Output of a DFT surrogate for known or invented materials (not first-principles results).

When LaAg2GeIn (No. 107) is calculated with ML-r2SCAN, the formation energy from the elements is -0.5 eV per atom. We ran ML-r2SCAN on the (010) CaAs2O6 surface (No. 15) (from the bulk band edges) and found that its ionization potential is 8.9 eV. We ran ML-r2SCAN+D3 on amorphous As27Si17Te56 (remark: a learned potential made the glass) and found that its ΔE_f is 0.1 eV per atom. We ran ML-r2SCAN on crystalline HfAlN2 on amorphous SiO2 (remark: a learned potential made the glass; this method failed a lab check) and found that its EWF is 3.4 eV.